Surrogate-model predictions

Task: estimate the ML-predicted r2SCAN+rVV10 result for the tetragonal ZrH2(101)/hexagonal Nb2AlC(0001) interface.
Answer: W_sep 3.3 J m-2